# Neural-network predictions

ML-DFT-r2SCAN gives tetragonal ordered CaNi$_{2}$Ga$_{0.5}$Al$_{1.5}$ [P-4m2, no. 115] a plasma energy ħω_p of 4.77 eV.
ML-r2SCAN+rVV10 predicts that amorphous Zr44La31Si25 oxide (remark: a learned potential made the glass) has a modulus of elasticity of 98 GPa.
ML-DFT-r2SCAN gives rhombohedral Sr$_{2}$LuSbO$_{6}$ [R-3, no. 148] (remark: without LO-TO splitting) a top zone-centre optical mode of 773 cm^-1.
ML-r2SCAN+rVV10 gives TlZnScCl6 [P-31c] an effective mass (holes) of 1.04 m_0.
an ML model of a learned potential gives amorphous Si80Mg11Y9 oxynitride with 38% N a mass density (ρ) of 2.93 g/cm3.
ML-HSE06 on a learned potential's paths gives interstitial molybdenum (Mo$_{\mathrm{i}}$) diffusion in triclinic Ta$_{2}$WMo$_{2}$O$_{14}$ [P1, no. 1] (ion charge: 2, path: the easiest) a diffusion barrier of 1.58 eV.
ML-DFT-r2SCAN predicts that hexagonal ordered Hf$_{0.5}$Zr$_{0.5}$AuGa [P-6m2, no. 187] has a plasma energy ħω_p of 2.27 eV.
ML-DFT-HSE06 gives the (10-1) monoclinic Na$_{2}$Si$_{2}$O$_{5}$·10H$_{2}$O surface [C2, no. 5] (from the bulk band edges) an ionization potential of 7.21 eV.
ML-DFT-r2SCAN gives amorphous SiO$_{2}$–Al$_{2}$O$_{3}$–Y$_{2}$O$_{3}$ (60.1 mol% SiO$_{2}$, 25.2 mol% Al$_{2}$O$_{3}$, 14.7 mol% Y$_{2}$O$_{3}$) (remark: a learned potential made the glass) a static relative permittivity ε$_{r}$ of 8.0.
ML-DFT-r2SCAN predicts that amorphous Ge6Se61B33 (remark: a learned potential made the glass) has a static relative permittivity ε$_{r}$ of 7.5.
an ML model of the study of a defect (r2SCAN, against HSE06's band edges) predicts that a hydrogen interstitial in rhombohedral ordered Ga$_{0.5}$Al$_{1.5}$O$_{3}$ [R-3, no. 148] (remark: further charges may be stable) has an E$_{f}$(defect) at E$_{F}$ = (E$_{V}$ + E$_{C}$)/2 for the most favorable chemical potentials of 1.71 eV.
ML-r2SCAN+rVV10 with HSE06 band edges predicts that Fm-3m LaN(100) on Immm RbO(013) has a valence band offset ΔE$_{v}$ (positive if lower in RbO) of 0.63 eV.
ML-DFT-r2SCAN gives the (111) cubic K$_{2}$AgGaCl$_{6}$ surface [Fm-3m, no. 225] a surface energy per unit area of 0.18 J/m2.
ML-r2SCAN+rVV10 gives bcc W(110) on top of ZrGeTe$_{4}$(010), fit 2 (remark: this method failed a lab check) a work of separation (WoS) of 1.77 J/m2.
ML-DFT-HSE06 predicts that K3SbS4 [I-43m] has a high-frequency dielectric constant of 3.62.
ML-r2SCAN with HSE06 band edges predicts that the O-terminated diamond(111)/ZrCr$_{2}$ interface (remark: this method failed a lab check) has an n-type Schottky barrier of 3.43 eV.
ML-DFT-HSE06 gives tetragonal ZrRh$_{3}$Al$_{2}$ [P4/mmm, no. 123] an estimated E$_{g}$ of 0.00 eV.
ML-DFT-r2SCAN predicts that orthorhombic YAgCu [Imma, no. 74] has an estimated E$_{g}$ of 0.00 eV.
an ML model of the study of a defect (r2SCAN+rVV10, against HSE06's band edges) gives a hydrogen interstitial in orthorhombic Ag$_{2}$GeTe$_{2}$Se [Cmc2$_{1}$, no. 36] (remark: further charges may be stable) an E$_{f}$(defect) at E$_{F}$ = (E$_{V}$ + E$_{C}$)/2 for the most favorable chemical potentials of 1.33 eV.
ML-r2SCAN+D3 predicts that amorphous Te$_{41}$Ge$_{29}$Se$_{17}$Si$_{9}$Ga$_{4}$ (remark: a learned potential made the glass) has an energy of formation of -0.06 eV atom⁻¹.
ML-DFT-r2SCAN predicts that the (001) surface of GdSn [Pnma] has a vacuum work function of 3.47 eV.
ML-DFT-HSE06 predicts that trigonal lanthanum(III) oxide (La$_{2}$O$_{3}$) [P31c, no. 159] has an estimated E$_{g}$ of 5.12 eV.
ML-r2SCAN+rVV10 with HSE06 band edges gives Mo(110) in contact with scheelite-type HfGeO$_{4}$(001) an n-type Schottky barrier of 1.95 eV.
ML-DFT-r2SCAN gives the (11-1) surface of Ag24VSb7Se32 [Cm] a surface energy per unit area of 0.20 J/m2.